Machine-learning estimates, not calculations

estimated r2SCAN+rVV10 predicts that cubic GaN(100) on top of LuN(100) has an ideal work of separation (W_sep) of 2.46 J m⁻².
estimated r2SCAN+rVV10 gives cubic CdS(111)B on top of Ge₄As₂Te₇(0001) an ideal work of separation (W_sep) of 0.37 J m⁻².
estimated r2SCAN+rVV10 predicts that Pr(0001) on top of trigonal SiO₂(101̄0) (remark: this method failed a lab check: work of separation) has an ideal work of separation (W_sep) of 3.07 J m⁻².
estimated r2SCAN+rVV10 predicts that TiN(001) on In2O3(11−20) (corundum structure) (remark: this method failed a lab check: a work of adhesion's change between two substrates) has a separation work of 1.92 J m⁻².